These calculated values have been blurred a little, so none is exact

approximate HSE06 gives Sr_Zr–La_Zr in monoclinic ZrO2 a binding energy E_b (positive = bound) for (La_Zr–Sr_Zr)⁻³ formed from La_Zr⁻¹ + Sr_Zr⁻² of -0.25 eV.
approximate HSE06 gives Mg_Si–C_Si in low quartz (SiO2) (remark: C_Si–Mg_Si(+2) can rearrange into a lower defect; the host may rearrange around C_Si–Mg_Si(+2); C_Si–Mg_Si can rearrange into a lower defect; the host may rearrange around Mg_Si(+1); a lower state of Mg_Si(+1) may be missing) a binding energy E_b (positive = bound) for (C_Si–Mg_Si)⁺² formed from C_Si⁺¹ + Mg_Si⁺¹ of 1.47 eV.